Machine-learning estimates, not calculations

Compound; Space group; Case; Theory; Result
rutile TiO2; -; Sb-on-Ti substitution and the Ga-on-Ti substitution on neighbouring sites; estimated HSE06; binding energy (positive if they attract) (Ga_Ti(+1) + Sb_Ti(+1) → Ga_Ti–Sb_Ti(+2)) 0.03 eV
cubic Y2O3; Ia-3; nearest-neighbour pair of substitutional Mg on the Y site and a single Cu atom replacing Y; ML-predicted HSE06; binding energy (positive if they attract) (Cu_Y(-1) + Mg_Y(-1) → Cu_Y–Mg_Y(-2)) 0.13 eV
wurtzite GaN; -; Mo at a site normally held by Ga in the first coordination shell of O substituting for N; estimated HSE06; binding energy of the complex formed via Mo_Ga(+3) + O_N(+1) → Mo_Ga–O_N(+4) -2.07 eV
monoclinic ZrO2; P21/c; 1NN complex of Hf on the Zr sublattice with the Te-on-O substitution; ML-HSE06; pair binding energy (Hf_Zr(0) + Te_O(-1) → Hf_Zr–Te_O(-1)) 0.18 eV
rutile GeO2; -; nearest-neighbor pair of Sn substituting for Ge and Ga in place of one Ge atom; ML-estimated HSE06; binding energy (positive if they attract) (Ga_Ge(-1) + Sn_Ge(0) → Ga_Ge–Sn_Ge(-1)) -0.03 eV
baddeleyite-type HfO2; -; one Na atom in place of a host Hf atom and one La atom in place of a host Hf atom on neighbouring sites; surrogate HSE06; binding energy (positive if they attract) (La_Hf(-1) + Na_Hf(-3) → La_Hf–Na_Hf(-4)) -0.39 eV
diamond cubic Si; Fd-3m; interstitial Ni paired with an interstitial Cl atom at nearest-neighbour distance; estimated HSE06; neutral binding energy 0.32 eV
β-Ga2O3; -; F at a site normally held by O in the first coordination shell of Re substituting for Ga; ML-HSE06; reaction energy gain for F_O(+1) + Re_Ga(+2) → F_O–Re_Ga(+3) -1 eV